{"compound": "CsNaSiF6", "space_group": "R3", "method": "ML-r2SCAN shifted to the HSE06 gap", "birefringence at 589 nm": 0.0023}